Predictions of a model fitted to DFT for materials that may not exist.

compound	symmetry	case	method	remark	result
SrYCuAg₃	No. 6	-	ML-r2SCAN meta-GGA	-	K0 57 GPa
Ba₃Al₂As₄	No. 15	-	ML-r2SCANh	without LO-TO splitting	top zone-centre optical mode 347 1/cm
zinc germanium arsenide	No. 122	(110) face	ML-r2SCAN meta-GGA	-	ionization energy 5.17 eV
amorphous Ba0.6Mg0.4O1.6 on GaN	-	-	ML-r2SCAN with hybrid band edges	a learned potential made the glass; this method failed a lab check	conduction band lineup (insulator measured from the semiconductor) 1.52 eV